Approximate values from a learned model for real and hypothetical materials (not calculations).

ML-DD-RSH-CAM run on Bi2TeO6 in P21/c, Sb on Te's site (remark: further charges may be stable) finished: transition level above valence band (+1/0) = 1.33 eV
ML-r2SCAN+rVV10 with HSE06 band edges run on MgHgCd2Se4 in I-42m, Ge on Mg's site (remark: further charges may be stable) finished: transition level above valence band (+1/0) = 1.20 eV
ML-DD-RSH-CAM run on orthorhombic K₂AgSb in Cmcm, Pd substitutional on K (remark: further charges may be stable) finished: transition level above valence band (+1/0) = 0.81 eV
ML-HSE06 run on cubic Ca₆HfO₈ in Fm3̄m, Nb substitutional on Hf (remark: further charges may be stable) finished: transition level above valence band (+1/0) = 4.35 eV
ML-HSE06 run on tetragonal Zn₂SeS in P4̄m2, Zr substitutional on Zn (remark: further charges may be stable) finished: transition level above valence band (+1/0) = 2.37 eV
ML-r2SCAN with HSE06 band edges run on rhombohedral Al₆Ge₅ in R3̄c, N substitutional on Ge (remark: further charges may be stable) finished: transition level above valence band (+1/0) = 0.40 eV
ML-DD-RSH-CAM run on monoclinic Sr₃B₂S₆ in C2/c, Si substitutional on B (remark: further charges may be stable) finished: transition level above valence band (+1/0) = 2.31 eV
ML-r2SCAN with HSE06 band edges run on trigonal Ca₃Cu₂Be₂As₄ in P3̄m1, Al substitutional on Be (remark: further charges may be stable) finished: transition level above valence band (+1/0) = 0.67 eV
ML-r2SCAN+rVV10 with HSE06 band edges run on orthorhombic AuAlTe₂ in Ibam, H interstitial defect (remark: further charges may be stable) finished: transition level above valence band (+1/0) = 0.97 eV
ML-r2SCAN with HSE06 band edges run on orthorhombic Y₃O₄Br in Cmcm, Cl substitutional on O (remark: further charges may be stable) finished: transition level above valence band (+1/0) = 5.02 eV
ML-r2SCAN with HSE06 band edges run on trigonal Al₁₃SbP₁₀S₃ in P3, S self-interstitial (remark: further charges may be stable) finished: transition level above valence band (+1/0) = 0.62 eV
ML-HSE06 run on orthorhombic Cd₂ZnSe₂S in Cmc2₁, In substitutional on Cd (remark: further charges may be stable) finished: transition level above valence band (+1/0) = 2.03 eV
ML-DD-RSH-CAM run on CaLaAgSe2S in Cmcm, S vacancy (remark: further charges may be stable) finished: transition level above valence band (+1/0) = 1.22 eV
ML-HSE06 run on orthorhombic Zr₂TeN₂ in C222, N self-interstitial (remark: further charges may be stable) finished: transition level above valence band (+1/0) = 0.21 eV
ML-r2SCAN with HSE06 band edges run on tetragonal double perovskite Sr₂GaSbO₆, Ho substitutional on Sr (remark: further charges may be stable; 4f levels left out) finished: transition level above valence band (+1/0) = 3.22 eV
ML-HSE06 run on orthorhombic Mg₂HfO₄ in Fddd, Hf self-interstitial (remark: further charges may be stable) finished: transition level above valence band (+1/0) = 5.13 eV